Estimates, from a fitted model

compound | ML-estimated bandgap [eV]
SZnRu3O8: 1.14
K0.9Rb0.1HfCuSe3: 1.13
CuInS0.2Se1.8: 0.98
Y3CuGe0.99Sb0.01S7: 2.48
Na4Sn(CoI4)3: 2.15
Tb2Se3 (terbium(III) selenide): 1.77
SnS0.59Se0.41: 0.99
LaPS4: 3.56
Na4SbS2ClO9: 4.61
BaZnSeO: 3.33
Zn0.98Cd0.02Se: 2.63
Rb0.75Cs0.25GdZnS3: 3.59
Ca0.95Be0.05Ce2S4: 2.19
Zn0.952Nb0.048O: 3.29
GaTe0.4Se0.6: 1.77
SrMgSiS4: 4.10
KHSe: 3.71
Cd2SnGeAs4: 0.38
SmFe2RhO6: 1.31
Ag2GaAlSe4: 2.20
SiAg2S3: 2.77
Mn3SeO6: 2.98
Cu3Cd2In3S7.68Se0.32: 1.61
CuPtO2 (R-3m): 1.24